{"formula": "C26H42Si2", "sg": "No. 2", "xc": "ML-r2SCAN+rVV10, quasi-harmonic to first order", "average linear CTE at room temperature (r2SCAN) [×10⁻⁶ K⁻¹]": 27}
{"formula": "Rb3Bi", "sg": "No. 225", "xc": "ML-r2SCAN+rVV10, quasi-harmonic to first order", "average linear CTE at room temperature (r2SCAN) [×10⁻⁶ K⁻¹]": 39}
{"formula": "La3Hf9Ni6Rh2", "sg": "No. 128", "xc": "ML-r2SCAN, quasi-harmonic to first order", "average linear CTE at room temperature (r2SCAN) [×10⁻⁶ K⁻¹]": 9}
{"formula": "lithium tetraselenophosphate", "sg": "No. 31", "xc": "ML-r²SCAN", "orientation-averaged linear expansion coefficient α(300 K) [×10⁻⁶ K⁻¹]": 20}